A fitted model's guesses for real and hypothetical materials:

Calculations on V(110) in contact with V-terminated VB₂(0001) with ML-r2SCAN+rVV10 (remark: this method failed a lab check) yield a work of separation of 5.68 J/m².
Calculations on trigonal KBaScBr₆ (P3̄1c, no. 163) with ML-HSE06 yield a predicted band gap of 4.78 eV.
Calculations on monoclinic PdPt₂S₃Cl₆ (P2₁/m, no. 11) with ML-r2SCAN+rVV10 yield a mean electron effective mass of 1.27 electron masses.
With ML-r2SCAN+rVV10, we obtain for Cu₃Au(111) in contact with Ta₂C(011̄1) (remark: this method failed a lab check) a work of separation of 3.22 J/m².